- Sr₂Ir₄Au₃Ge (P4̄m2): ML-r²SCAN product of resistivity and electron mean free path along the least favourable axis 44 ×10⁻¹⁶ Ω m²
- NbNi₉Sb₂ (P4/mmm): ML-r²SCAN lowest plasmon energy 17 eV